Crystal & Method & Interface energy E$_{int}$ [J/m^2] \\
\hline
Ta$_5$Si$_3$/AlGaSb$_2$ (001) & ML-DFT (r2SCAN) & 1.39 \\
Mo$_3$Si/SiGe (110) & ML-DFT (r2SCAN) & 1.42 \\
Hf$_5$Si$_3$/O-terminated diamond (110) & ML-DFT (r2SCAN) & -3.43 \\
ScNiGa$_2$/Ge (111) & ML-DFT (r2SCAN) & 0.52 \\
C$_{49}$-TiSi$_2$/β-Ga$_2$O$_3$ (-201) & ML-DFT (r2SCAN) & -1.79 \\
IrO$_2$/ZnS (001) & ML-DFT (r2SCAN) & 0.09 \\
HfGe$_2$/AlGaN$_2$ (0001) & ML-DFT (r2SCAN) & 0.76 \\
HfGe$_2$/CdSe (0001) & ML-DFT (r2SCAN) & -0.51 \\
TaB$_2$/InAlP$_2$ (001) & ML-DFT (r2SCAN) & 1.02 \\
Pd on GaAs(110) & ML-DFT (r2SCAN) & -1.49 \\
Hf$_2$Si/InP (100) & ML-DFT (r2SCAN) & 0.16 \\
CrGe/GaN (0001) & ML-DFT (r2SCAN) & 1.92 \\
TiSe/ZnSe (001) & ML-DFT (r2SCAN) & 0.35 \\
TiS/Si (111), with Ge segregated at the interface & ML-DFT (r2SCAN) & 1.03 \\
Pd$_2$Ge/4H-SiC (0001) & ML-DFT (r2SCAN) & 1.59 \\
LaC$_2$/CdTe (001) & ML-DFT (r2SCAN) & -0.74 \\